# Surrogate-model predictions for possibly hypothetical materials (not calculations)

Y2Mo4O15 (P2_1/c), at 300 K | ML-r2SCAN+U | isotopically pure lattice thermal conductivity: 1.10 W/(m K)
PbTi3O7(001)/ZrS2(0001) heterojunction | ML-r2SCAN+rVV10 with HSE06 band edges | valence offset (film less substrate): 0.11 eV
Mg2Zr2MnGa2NiO12 (P-1) | ML-r2SCAN+U | predicted band gap: 2.09 eV
Nb(100) contact to ML HfSe2 | ML-r2SCAN+rVV10 | unrelaxed work of separation: 2.30 J/m²